# Learned estimates of DFT results for possibly hypothetical materials (not first-principles results)

1. Ru$_{2}$CaO$_{5}$ (Pnma): ML-HSE06 hybrid DFT estimated electronic band gap 1.55 eV
2. Ba$_{6}$AsRu$_{2}$Cl$_{3}$ (C2/m): ML-HSE06 hybrid DFT estimated electronic band gap 0.15 eV
3. Sn$_{2}$CaO$_{5}$ (Pbam): ML-HSE06 hybrid DFT estimated electronic band gap 3.78 eV
4. BaAlSiN3 (C2/c): ML-G0W0 with spin-orbit coupling estimated electronic band gap 4.30 eV
5. EuAg$_{2}$GeSe$_{4}$ (I$\bar{4}$2m): ML-HSE06 hybrid DFT estimated electronic band gap 0.81 eV
6. BaC$_{2}$O$_{2}$N$_{2}$ (R3c): ML-HSE06 hybrid DFT estimated electronic band gap 5.63 eV
7. Bi$_{16}$Ti$_{8}$PtO$_{47}$ (P1): ML-HSE06 hybrid DFT estimated electronic band gap 1.93 eV
8. RuZn$_{2}$F$_{8}$ (C2/m): ML-HSE06 hybrid DFT estimated electronic band gap 2.86 eV
9. Sc$_{2}$Ge$_{4}$O$_{11}$ (R$\bar{3}$m): an ML model of an optimally tuned hybrid estimated electronic band gap 6.51 eV
10. Ta$_{3}$HfBaNO$_{9}$ (P2$_{1}$): ML-HSE06 hybrid DFT estimated electronic band gap 3.84 eV
11. CaSiN2 (Pbca): ML-HSE06 hybrid DFT estimated electronic band gap 4.77 eV
12. TiV3Sb2(WO4)6 (Cm): ML-HSE06 hybrid DFT estimated electronic band gap 0.90 eV